Machine-learning estimates, not calculations

Pt(100) on W2C(101) by ML-r2SCAN+rVV10 => interface separation energy 5.3 J m⁻²
W2B(211) on Co2FeAl(100) by ML-r2SCAN+rVV10 => interface separation energy 4.9 J m⁻²
TiRe(100) on InBr(010) by ML-r2SCAN+rVV10 (remark: this method failed a lab check: work of separation) => interface separation energy 1.6 J m⁻²
NaInS2(10-14) on Sr2Nb2O7(010) by ML-r2SCAN+rVV10 => interface separation energy 0.7 J m⁻²
Pbcn W2C(111) on P-6m2 NbN(10-11) by ML-r2SCAN+rVV10 => interface separation energy 4.4 J m⁻²
Ti2AlC(0001) on YCu5(10-10) by ML-r2SCAN+rVV10 => interface separation energy 3.6 J m⁻²
TaAs2(20-1) on Hf(0001) by ML-r2SCAN+rVV10 => interface separation energy 4.1 J m⁻²
LaMg2(110) on Dy(0001) by ML-r2SCAN+rVV10 => interface separation energy 1.9 J m⁻²
Pnnm CuSe2(010) on P-4m2 InGaSb2(112) [zincblende (110)] by ML-r2SCAN+rVV10 (remark: this method failed a lab check: work of separation) => interface separation energy 0.5 J m⁻²
P-3m1 TiSe2(0001) on R-3m Bi2Te2S(0001) by ML-r2SCAN+rVV10 (remark: this method failed a lab check: work of separation) => interface separation energy 0.3 J m⁻²
TiIr3(100) on As2Te3(001) by ML-r2SCAN+rVV10 (remark: this method failed a lab check: work of separation) => interface separation energy 3 J m⁻²
NdMg2(100) on AlGaN2(010) [wurtzite (10-10)] by ML-r2SCAN+rVV10 (remark: this method failed a lab check: work of separation) => interface separation energy 2.4 J m⁻²